Machine-learning estimates.

When tetragonal copper indium sulfide (110) with a cubic strontium sulfide (100) overlayer is calculated with ML-r2SCAN+rVV10 with HSE06 band edges, the valence-band edge of SrS above that of CuInS2 is -1.07 eV.
When a-SiO2/a-HfO2 (Th oxide layer, 10.9×10¹⁴ cations cm⁻²) is calculated with ML-DFT (r2SCAN) (remark: a learned potential made the glass; this method failed a lab check; the HfO2 is largely crystalline), the V_t shift is -0.413 V.